Predictions of a model fitted to DFT for materials that may not exist (not first-principles results):

1. Ba2 O6 Pd1 Te1 [I4/m, #87]: ML-r²SCAN centroid of the phonon DOS 290 cm-1